Estimated by a model fitted to DFT

| Formula | System | Functional | Result |
|---|---|---|---|
| baddeleyite-type HfO2 | nearest-neighbour configuration of Mo occupying one Hf site and substitutional Ta on the Hf site | surrogate HSE06 | pair binding energy (Mo_Hf(0) + Ta_Hf(0) → Mo_Hf–Ta_Hf(0)) 0.23 eV |
| alpha-GaN | Y on Ga's site next to interstitial H | estimated HSE06 | equilibrium binding energy at the conduction band's bottom 0.55 eV |
| rock-salt MgO | complex of B at a Mg site and substitutional Ge on the Mg sublattice | surrogate HSE06 | fixed-charge binding energy (q = +3) 0.15 eV |
| bixbyite In2O3 | Mo_In-O_In complex | estimated HSE06 | binding energy of the 0 complex 1.73 eV |